ML estimates for possibly hypothetical materials (not first-principles results):

ML-HSE06 hybrid DFT predicts that rhombohedral Ni6Ga2O9 in R-3 has a density of 6.6 g/cm³. ML-r²SCAN+U predicts that triclinic Zn3Fe3Co3Mo4O18 in P1 has a vibrational free energy (1000 K) of -216 meV/atom.